Q: What does ML-r²SCAN give for non-crystalline Fe-P-Ta (27 at.% P and 19 at.% Ta, balance Fe) (remark: a learned potential made the glass)?
A: The density (d) is 9.43 g/cc.

Task: estimate the ML-r²SCAN result for non-crystalline Co-B-La (16 at.% B and 11 at.% La, balance Co) (remark: a learned potential made the glass).
Answer: density (d) 7.83 g/cc

Q: What does ML-r²SCAN+rVV10 give for Se-Y-Te glass (24 at.% Y and 16 at.% Te, balance Se) (remark: a learned potential made the glass)?
A: The density (d) is 5.13 g/cc.

Task: estimate the ML-r²SCAN+rVV10 result for amorphous Ta68Al25Ir7 oxide (remark: a learned potential made the glass).
Answer: density (d) 6.82 g/cc